compound; symmetry; case; theory; remark; result
NaNi₄H₈; C2/m; -; ML-DFT-r2SCAN; -; rigidity modulus 31 GPa
Y₂CuSb; Fm3̄m; neutral antimony vacancy (V_Sb), Sb-rich growth conditions; ML-r²SCAN+rVV10; -; defect formation energy 3.6 eV
BiAsSe₃; P2₁/c; -; ML-DFT-r2SCAN; -; bulk modulus K 17 GPa
Ca2Cu3AuSb4; P-4m2; -; ML-DFT-r2SCAN; -; formation energy from the elements -0.4 eV/atom
amorphous SiO2/HfO2 with an oxide layer of 50% Ge and 50% Pa, at 3.6×10¹⁴ cations/cm²; -; -; ML-DFT-r2SCAN; "a learned potential made the glass; this method failed a lab check; the HfO2 is largely crystalline"; Vth shift -0.18 V
Hf4Bi3Te; P4mm; (001) surface; ML-r²SCAN+rVV10; -; vacuum work function 4.3 eV
NdBiGaAlO₆; P1̄; -; ML-DFT-HSE06; -; optical permittivity ε_opt 4.7
P₃Te₄; R3̄m; -; ML-rev-vdW-DF2; -; formation energy from the elements 0.2 eV/atom
WC4H6S4; C2/m; -; ML-DFT-HSE06; -; predicted bandgap 1.9 eV
V₂Pt₉Rh₅; Immm; -; ML-DFT-r2SCAN; -; plasma frequency 4.1 eV
KRb₇Tl₈In₁₆Se₃₂; C2/m; -; ML-r²SCAN+rVV10; -; bulk modulus K 31 GPa
LiSbO2; Pna21; -; ML-DFT-r2SCAN; -; bulk modulus K 30 GPa
Y₂MnCoF₁₃; P1̄; T/K = 300; ML-DFT-r2SCAN; -; isotopically pure κph 1.6 W/m-K
LaNi2Al9; Imm2; -; ML-DFT-r2SCAN; -; plasma frequency 3.9 eV
Cr₆Sn₂Si; P6̄2m; -; ML-DFT-r2SCAN; -; plasma frequency 2.2 eV
calcium metagermanate; R3̄; Ge and Ca on each other's sites, charge: 0; ML-DFT-r2SCAN; -; antisite pair formation energy (nearby sites) 3.6 eV
GeCuSi₂; P2₁/m; -; ML-DFT-r2SCAN; -; formation energy from the elements 0.1 eV/atom
calcium metatantalate; C2/c; -; ML-DFT-r2SCAN; -; clamped-ion permittivity ε∞ computed with the r2SCAN functional 4.3
LiZn₂InTe₄; I4̄2m; -; ML-r²SCAN+rVV10; -; isotope-pure κph at T = 300 K, averaged over directions (BTE, r2SCAN) 7 W/m-K
cubic BaS(100) covered by cubic K₂S(111), coincidence cell 2; -; -; ML-r²SCAN+rVV10 with HSE06 band edges; -; Ev(K₂S) - Ev(BaS) 0.1 eV
amorphous Si₀.₅₈Mg₀.₃₄Ca₀.₀₈O₀.₈₄N₀.₄₉₃; -; -; ML-r²SCAN+rVV10; a learned potential made the glass; ΔEf -2.3 eV/atom
Ta₃Se₈S₄; P4/mcc; -; ML-r²SCAN+rVV10; -; bulk modulus K 42 GPa
P4/mmm K2PdCl4(100) on Cmm2 V2MoO8(010); -; -; ML-r²SCAN+rVV10; this method failed a lab check; separation work 0.3 J m-2
Tl₃Pb₆Br₅Cl₁₀; Amm2; -; ML-r²SCAN+rVV10; -; mh 1.0 m0
Ca₄Al₂N; I4₁/amd; (001) facet; ML-DFT-r2SCAN; -; surface energy σ 0.8 J m-2
Al₂AgSn; P6₃/mmc; (213̄0) facet; ML-DFT-r2SCAN; -; vacuum work function 4.2 eV
LiCa₂Mg₂AlB₁₂; Pmc2₁; (111) facet; ML-DFT-r2SCAN; -; surface energy σ 1.8 J m-2
amorphous Si₀.₄₄Y₀.₄₄B₀.₁₂O₀.₆₈₈N₀.₆₈₈; -; -; ML-DFT-r2SCAN; a learned potential made the glass; static dielectric constant 13
Tl₂MoW₃S₃Br₁₈; P2₁3; -; ML-r²SCAN+U+rVV10; -; predicted bandgap 1.3 eV
orthorhombic ZnCl₂(010) deposited on trigonal Te(101̄0); -; -; ML-r²SCAN+rVV10; this method failed a lab check; separation work 0.3 J m-2
crystalline W3MnC4 on amorphous Al2O3; -; -; ML-DFT-r2SCAN; "a learned potential made the glass; this method failed a lab check"; eWF 4.3 eV
Bi₂OS₂; P4/nmm; -; ML-r²SCAN+rVV10; -; conduction-band effective mass 0.24 m0